Machine-learning estimates, not calculations

film of NaInSe2 (10-14) [R-3m] on SrP (10-10) [P-62m] by estimated r2SCAN+rVV10 -> W_sep 1.01 J/m²
film of Ti5Si4 (101) [P41212] on Mo3Ga (100) [Pm-3n] by estimated r2SCAN+rVV10 -> W_sep 4.41 J/m²
film of ScGe (010) [Cmcm] on Hf (0001) [P63/mmc] by estimated r2SCAN+rVV10 -> W_sep 2.69 J/m²
CuZn (110) deposited on scheelite-type LiYF4 (101) by estimated r2SCAN+rVV10 (remark: this method failed a lab check: a work of adhesion's change between two substrates) -> W_sep 0.38 J/m²